Compound  Symmetry  Case  Method  Ionization potential [eV]
hexagonal Be$_3$N$_2$(10-10)  -  from the bulk band edges  ML-r2SCAN meta-GGA  5.29
monoclinic Ge$_2$(SeO$_3$)$_2$(SeO$_4$)  C2/c, No. 15  (100)-oriented surface, from the bulk band edges  ML-HSE06 hybrid DFT  9.26
trigonal LaCu$_3$O$_6$ (lanthanum copper oxide)  P31m, No. 157  (10-10)-oriented surface, from the bulk band edges  ML-r2SCAN+rVV10  6.19
GeO2  Pbcn  (023) surface, from the bulk band edges  ML-r2SCAN meta-GGA  8.65
monoclinic NaBaBSe$_3$(40-1)  C2/m, No. 12  from the bulk band edges  ML-HSE06 hybrid DFT  5.05
tetragonal Sr$_2$MnF$_6$ (strontium manganese fluoride)  P4$_2$/mnm, No. 136  (001)-oriented surface, from the bulk band edges  ML-r2SCAN+U  5.16
rhombohedral Na$_3$AlF$_6$ (sodium aluminum fluoride)  R-3, No. 148  (10-17)-oriented surface, from the bulk band edges  ML-r2SCAN meta-GGA  8.41
Ga2SnSe4  Cccm  (011) surface, from the bulk band edges  ML-HSE06 hybrid DFT  6.08
tetragonal BaCaTi$_2$O$_6$ (barium calcium titanium oxide)  P4/mmm, No. 123  (101)-oriented surface, from the bulk band edges  ML-HSE06 hybrid DFT  6.53
orthorhombic Tl$_2$Cu$_2$ZrTe$_4$ (thallium copper zirconium telluride)  C222, No. 21  (101)-oriented surface, from the bulk band edges  ML-HSE06 hybrid DFT  4.96
rhombohedral CuInF$_6$ (copper indium fluoride)  R-3, No. 148  (11-20)-oriented surface, from the bulk band edges  ML-r2SCAN meta-GGA  10.48
rhombohedral In$_2$O$_3$ (indium oxide)  R-3c, No. 167  (10-14)-oriented surface, from the bulk band edges  ML-HSE06 hybrid DFT  8.10
Ac3NS3  Pnma  (100) surface, from the bulk band edges  ML-HSE06 hybrid DFT  4.98
NaSb2OsO6  P21/c  (001) surface, from the bulk band edges  ML-r2SCAN meta-GGA  4.12
tetragonal Y$_3$InP$_4$ (yttrium indium phosphide)  I-42m, No. 121  (102)-oriented surface, from the bulk band edges  ML-r2SCAN meta-GGA  4.55
orthorhombic NbWO$_4$ (niobium tungsten oxide)  Cmmm, No. 65  (061)-oriented surface, from the bulk band edges  ML-HSE06 hybrid DFT  4.82
NaLiCdO2  P2/c  (100) surface, from the bulk band edges  ML-HSE06 hybrid DFT  4.93
CrN2  P63/mmc  (10-10) surface, from the bulk band edges  ML-HSE06 hybrid DFT  4.44
double perovskite Sr$_2$NiUO$_6$(10-1)  -  from the bulk band edges  ML-r2SCAN+U  5.84
orthorhombic CrSbO$_3$(001)  Pnma, No. 62  from the bulk band edges  ML-r2SCAN+rVV10  4.84
ZnTi(BO3)2  P21/c  (100) surface, from the bulk band edges  ML-r2SCAN meta-GGA  8.06
ScSe4  C2/c  (010) surface, from the bulk band edges  ML-r2SCAN+rVV10  5.41
Cs2Pa2S5  Cmce  (001) surface, from the bulk band edges  ML-HSE06 hybrid DFT  2.79
tetragonal Ba$_3$MgS$_4$ (barium magnesium sulfide)  P4/mmm, No. 123  (110)-oriented surface, from the bulk band edges  ML-HSE06 hybrid DFT  4.84
monoclinic Ba$_5$Ta$_2$O$_9$(O$_2$)  C2/c, No. 15  (001)-oriented surface, from the bulk band edges  ML-HSE06 hybrid DFT  3.72
AgZnBeAlTe4  Pc  (11-3) surface, from the bulk band edges  ML-HSE06 hybrid DFT  5.60
monoclinic Fr$_2$SiTe$_3$(11-2)  C2/m, No. 12  from the bulk band edges  ML-r2SCAN+rVV10  4.28
Ca5CuO6  P-1  (001) surface, from the bulk band edges  ML-r2SCAN+U  3.79
rhombohedral Na$_3$TlF$_6$ (sodium thallium fluoride)  R3, No. 146  (0001)-oriented surface, from the bulk band edges  ML-r2SCAN+rVV10  7.96
orthorhombic Rb$_2$LiLuSb$_2$ (rubidium lithium lutetium antimonide)  Ibam, No. 72  (011)-oriented surface, from the bulk band edges  ML-HSE06 hybrid DFT  3.41
NiMo2O7  P21/c  (100) surface, from the bulk band edges  ML-HSE06 hybrid DFT  9.52
CsTlCdF6  Imma, no. 74  (001) face, from the bulk band edges  ML-HSE06 hybrid DFT  8.37